monolayer MoS2 on AuIn2(111) by ML-r2SCAN+rVV10 → unrelaxed work of adhesion 0.47 J/m²
single-layer BiOBr in contact with As(0001) by ML-r2SCAN+rVV10 → unrelaxed work of adhesion 0.24 J/m²
single-layer MoSe2 in contact with Cu(100) by ML-r2SCAN+rVV10 → unrelaxed work of adhesion 0.99 J/m²
single-layer MoTe2 in contact with Nb2CS2 by ML-r2SCAN+rVV10 → unrelaxed work of adhesion 0.36 J/m²
single-layer SnS2 in contact with Td-MoTe2 by ML-r2SCAN+rVV10 → unrelaxed work of adhesion 0.24 J/m²
single-layer TiS3 in contact with Ru(10-11) by ML-r2SCAN+rVV10 → unrelaxed work of adhesion 4.17 J/m²
monolayer WSSe (Se side down) on Au(111) by ML-r2SCAN+rVV10 → unrelaxed work of adhesion 0.60 J/m²
single-layer α-In2Se3 (octahedral In down) in contact with TaS2 by ML-r2SCAN+rVV10 → unrelaxed work of adhesion 0.26 J/m²
single-layer ZrS2 in contact with Ir(111) by ML-r2SCAN+rVV10 → unrelaxed work of adhesion 1.67 J/m²
single-layer SnO in contact with NbN(100) by ML-r2SCAN+rVV10 → unrelaxed work of adhesion 1.16 J/m²
single-layer antimonene in contact with Cu(100) by ML-r2SCAN+rVV10 → unrelaxed work of adhesion 1.25 J/m²
single-layer WSSe (S side down) in contact with Tl(10-10) by ML-r2SCAN+rVV10 → unrelaxed work of adhesion 0.41 J/m²
single-layer PtTe2 in contact with Pt(110) by ML-r2SCAN+rVV10 → unrelaxed work of adhesion 2.17 J/m²
monolayer WS2 on Hf(0001) by ML-r2SCAN+rVV10 → unrelaxed work of adhesion 2.57 J/m²
single-layer GaTe in contact with VN(100) by ML-r2SCAN+rVV10 → unrelaxed work of adhesion 0.40 J/m²
single-layer MoSi2N4 in contact with IrO2(110) by ML-r2SCAN+rVV10 → unrelaxed work of adhesion 0.51 J/m²
monolayer MoSe2 on Cu(111) by ML-r2SCAN+rVV10 → unrelaxed work of adhesion 0.91 J/m²
single-layer HfSe2 in contact with PdTe2 by ML-r2SCAN+rVV10 → unrelaxed work of adhesion 0.26 J/m²
monolayer Bi2Se3 on Sb(0001) by ML-r2SCAN+rVV10 → unrelaxed work of adhesion 0.29 J/m²
single-layer phosphorene in contact with Sb(0001) by ML-r2SCAN+rVV10 → unrelaxed work of adhesion 0.31 J/m²
single-layer MoSe2 in contact with RuO2(110) by ML-r2SCAN+rVV10 → unrelaxed work of adhesion 0.42 J/m²
single-layer SnSe2 in contact with Bi(01-12) by ML-r2SCAN+rVV10 → unrelaxed work of adhesion 0.41 J/m²
monolayer TiS3 on NiSi2(110) by ML-r2SCAN+rVV10 → unrelaxed work of adhesion 0.56 J/m²
monolayer GaTe on Ta(100) by ML-r2SCAN+rVV10 → unrelaxed work of adhesion 4.34 J/m²
single-layer BiOCl in contact with Tl(10-10) by ML-r2SCAN+rVV10 → unrelaxed work of adhesion 0.30 J/m²
single-layer α-In2Se3 (octahedral In down) in contact with Nb(110) by ML-r2SCAN+rVV10 → unrelaxed work of adhesion 5.91 J/m²
single-layer Sb2Te3 in contact with ZrN(100) by ML-r2SCAN+rVV10 → unrelaxed work of adhesion 1.27 J/m²
monolayer GaTe on Nb2CS2 by ML-r2SCAN+rVV10 → unrelaxed work of adhesion 0.27 J/m²
single-layer MoSSe (Se side down) in contact with Ca2N by ML-r2SCAN+rVV10 → unrelaxed work of adhesion 1.24 J/m²
single-layer Bi2Se3 in contact with Pb(110) by ML-r2SCAN+rVV10 → unrelaxed work of adhesion 0.47 J/m²
single-layer PbI2 in contact with Mg(0001) by ML-r2SCAN+rVV10 → unrelaxed work of adhesion 0.19 J/m²